These calculated values have been blurred a little, so none is exact.

For the Ge-O pair (Ge_Si–O_i) in quartz (SiO2) (P3221, no. 154), we find the approximate r2SCAN ε(-/0) − Ev to be about 2.81 eV.
Note on a Σ5(310) GB in W with interstitial C at site 1: segregation energy per point defect with approximate r²SCAN (VASP, on a learned potential's structure, cutoff ev: 450, mesh ang: 32, semicore: True) is about -2.5 eV.
Based on approximate r²SCAN+rVV10 with HSE06 band edges, the conduction band offset (Ag2O3 relative to CaMoO4) for Fdd2 Ag2O3(010) on I41/a CaMoO4(001) is estimated at -1.29 eV.
The approximate r²SCAN with HSE06 band edges number for the electron Schottky barrier of V3Ir in contact with ZnO(000-1) (remark: this method failed its lab check) is 0.09 eV.
Applied to Ir2Si in contact with Si(111), with Sc segregation (remark: this method failed its lab check), approximate r²SCAN with HSE06 band edges gives the hole Schottky barrier as about 0.5 eV.
In this work, the binding energy Eb for neutral defects (positive = bound) for the Al-F pair (Al_Ti–F_O) in anatase (TiO2) at the approximate HSE06 level is about 2.7 eV.
Approximate r²SCAN+rVV10 with HSE06 band edges predicts the valence band offset (HgCdTe2 relative to RaF2) for HgCdTe2(100) [zincblende (110)] deposited on RaF2(110) to be 4.15 eV.
Approximate r²SCAN+rVV10 with HSE06 band edges hole Schottky barrier for Pd7Se2(001) on a KMgH3(110) substrate (remark: this method failed a lab check: a barrier's change between two metals on one substrate): 3.46 eV.
For the Si-O pair (Si_Y–O_i) in cubic Y2O3 (Ia-3, no. 206) (remark: the host may rearrange around Si_Y–O_i(0)), the binding energy Eb for neutral defects (positive = bound) expected from approximate HSE06 is about 3.5 eV.
For I4/mcm BaTe2(101) on Pbam PbZrO3(011), the conduction band offset (BaTe2 relative to PbZrO3) expected from approximate r²SCAN+rVV10 with HSE06 band edges is -0.8 eV.
For the electron Schottky barrier of YB2 on ZnS(110) (remark: this method failed its lab check), approximate r²SCAN with HSE06 band edges yields 0.76 eV.
